At the ML-r²SCAN level, monoclinic Mn$_3$Al$_2$P$_4$ [C2/c] (remark: probably metallic, and in good metals electrons carry most of the heat) shows an amorphous limit of the lattice thermal conductivity of 1.14 W/m·K.
At the ML-r2SCAN+rVV10 level, orthorhombic La$_2$EuYAs$_4$ [Cmmm] (remark: probably metallic, and in good metals electrons carry most of the heat) shows an amorphous limit of the lattice thermal conductivity of 0.602 W/m·K.
According to ML-r²SCAN, monoclinic Rh$_4$PbP$_3$ [Pm] (remark: probably metallic, and in good metals electrons carry most of the heat) has an amorphous limit of the lattice thermal conductivity of 0.90 W/m·K.
At the ML-r²SCAN level, triclinic Cu$_2$W$_4$O$_{13}$ [P$\bar{1}$] shows an amorphous limit of the lattice thermal conductivity of 0.91 W/m·K.
At the ML-r2SCAN+U level, Sr2Ni3O8 [P-1] shows an amorphous limit of the lattice thermal conductivity of 1.30 W/m·K.
At the ML-r²SCAN level, tetragonal BaSrGe [P4/nmm] shows an amorphous limit of the lattice thermal conductivity of 0.324 W/m·K.
According to ML-r²SCAN, CaNi3CuSi [P6/mmm] (remark: probably metallic, and in good metals electrons carry most of the heat) has an amorphous limit of the lattice thermal conductivity of 1.19 W/m·K.
At the ML-r²SCAN level, tetragonal Sc$_4$CoAg$_3$ [P4/mmm] (remark: probably metallic, and in good metals electrons carry most of the heat) shows an amorphous limit of the lattice thermal conductivity of 0.754 W/m·K.
At the ML-r2SCAN+rVV10 level, monoclinic AgC$_{10}$N$_3$H$_9$Cl$_2$ [C2] shows an amorphous limit of the lattice thermal conductivity of 0.758 W/m·K.
At the ML-r2SCAN+rVV10 level, rhombohedral Ti$_3$Mn$_2$SiTe$_4$S$_6$ [R3] shows an amorphous limit of the lattice thermal conductivity of 0.545 W/m·K.
According to ML-r²SCAN, tetragonal ZrPd$_4$Ag$_4$ [I4/mmm] (remark: probably metallic, and in good metals electrons carry most of the heat) has an amorphous limit of the lattice thermal conductivity of 0.755 W/m·K.
At the ML-r²SCAN level, tetragonal Mg$_5$AgRh$_4$ [P4/mmm] (remark: probably metallic, and in good metals electrons carry most of the heat) shows an amorphous limit of the lattice thermal conductivity of 0.98 W/m·K.
According to ML-r²SCAN, tetragonal La$_2$Pd$_4$ZnCl$_3$ [P$\bar{4}$m2] (remark: probably metallic, and in good metals electrons carry most of the heat) has an amorphous limit of the lattice thermal conductivity of 0.517 W/m·K.
At the ML-r2SCAN+rVV10 level, orthorhombic Ca$_2$HfS$_4$ [Pnma] shows an amorphous limit of the lattice thermal conductivity of 0.614 W/m·K.
At the ML-r²SCAN level, orthorhombic Ag$_2$Au$_2$Sn [Immm] (remark: probably metallic, and in good metals electrons carry most of the heat) shows an amorphous limit of the lattice thermal conductivity of 0.422 W/m·K.
According to ML-r²SCAN, tetragonal ordered Sr$_{0.8}$Ca$_{0.2}$Mg [P4/mmm] (remark: probably metallic, and in good metals electrons carry most of the heat) has an amorphous limit of the lattice thermal conductivity of 0.449 W/m·K.
According to ML-r²SCAN, tetragonal Mg$_5$AgIn$_4$ [P4/mmm] (remark: probably metallic, and in good metals electrons carry most of the heat) has an amorphous limit of the lattice thermal conductivity of 0.478 W/m·K.
According to ML-r²SCAN, cubic RuRhSb [F$\bar{4}$3m] (remark: probably metallic, and in good metals electrons carry most of the heat) has an amorphous limit of the lattice thermal conductivity of 0.797 W/m·K.
According to ML-r2SCAN+rVV10, triclinic NiMo$_3$S$_4$ [P$\bar{1}$] (remark: probably metallic, and in good metals electrons carry most of the heat) has an amorphous limit of the lattice thermal conductivity of 0.97 W/m·K.
At the ML-r²SCAN level, Sr3La2Ga4 [C2/m] (remark: probably metallic, and in good metals electrons carry most of the heat) shows an amorphous limit of the lattice thermal conductivity of 0.408 W/m·K.
According to ML-r2SCAN+rVV10, SmH3Br4NaSb2 [P21/c] has an amorphous limit of the lattice thermal conductivity of 0.346 W/m·K.
At the ML-r²SCAN level, tetragonal Mg$_3$Mn$_3$In$_2$Ga$_{12}$Sn$_6$ [P4$_2$/nnm] (remark: probably metallic, and in good metals electrons carry most of the heat) shows an amorphous limit of the lattice thermal conductivity of 0.544 W/m·K.
According to ML-r²SCAN, rhombohedral Pt$_2$ScH [R$\bar{3}$m] (remark: probably metallic, and in good metals electrons carry most of the heat) has an amorphous limit of the lattice thermal conductivity of 0.780 W/m·K.
At the ML-r²SCAN level, tetragonal BPtRhW [I4/mmm] (remark: probably metallic, and in good metals electrons carry most of the heat) shows an amorphous limit of the lattice thermal conductivity of 1.16 W/m·K.